# Output of a DFT surrogate for real and hypothetical materials

amorphous Cr48Al38Co14 oxide; ML-r²SCAN+rVV10 (remark: a learned potential made the glass); density: 3.9 g/cm3